These calculated values have been blurred a little, so none is exact

monoclinic HfO2 (space group P21/c), Zr on Hf's site next to a vacancy of O by approximate HSE06 -> -1/-2 thermodynamic level (from VBM) 5.45 eV
β-Ga2O3, substitutional S on the O site and the H_i defect side by side by approximate HSE06 (remark: S_O–H_i(+5) may not be converged; the host may rearrange around S_O–H_i(+5)) -> position of the +5/+3 level above the VBM 1.35 eV
α-quartz SiO2, single Mg atom replacing Si and Ge on the Si sublattice on neighbouring sites by approximate HSE06 (remark: the host may rearrange around Ge_Si–Mg_Si(+1)) -> +1/0 level relative to the VBM 1.46 eV
cubic Y2O3 (space group Ia-3), Ca replacing an Y atom next to a vacant Y site by approximate HSE06 (remark: the host may rearrange around Ca_Y–v_Y(0); the host may rearrange around Ca_Y–v_Y(-1)) -> transition level above valence band (0/-1) 0.82 eV
Hf0.5Zr0.5O2 in hafnia's polar orthorhombic form, with Hf and Zr in alternate (001) planes, N substituting for O next to Y replacing a Hf atom by approximate HSE06 (remark: the host may rearrange around N_O–Y_Hf(+6); N_O–Y_Hf(+6) may not be converged; the host may rearrange around N_O–Y_Hf(+4); N_O–Y_Hf(+4) may not be converged) -> transition level above valence band (+6/+4) 0.89 eV
ZB GaAs, Ga on As's site next to O on As's site by approximate HSE06 -> (+1/0) level measured from the valence band maximum 0 eV
α-Al2O3 (space group R-3c), nearest-neighbour pair of Si substituting for Al and Ca occupying one Al site by approximate HSE06 (remark: some electrons of Ca_Al–Si_Al(-4) may be the host's own; the host may rearrange around Ca_Al–Si_Al(-4)) -> ε(-2/-4) above the valence band maximum 8.02 eV
ZB InP, complex of O occupying one P site and one O atom in place of a host P atom at nearest-neighbour separation by approximate HSE06 -> +2/0 charge-state transition energy above the VBM 0.42 eV
zinc-blende CdTe (space group F-43m), Te monovacancy in the first coordination shell of In at a site normally held by Cd by approximate HSE06 -> energy of the +1/-1 transition above the valence band top 1.23 eV
wurtzite GaN, In_Ga-V_Ga complex by approximate HSE06 (remark: In_Ga–v_Ga can rearrange into a lower defect) -> transition level above valence band (0/-1) 1.61 eV
orthorhombic Si2N2O, boron substituting for silicon next to an oxygen atom occupying a nitrogen site by approximate HSE06 -> ε(+1/0) referenced to the valence band edge 0.07 eV
crystalline InGaZnO4, with Ga and Zn ordered in rows, Li_Zn-Zn_Ga complex by approximate HSE06 -> 0/-1 thermodynamic level (from VBM) 0.62 eV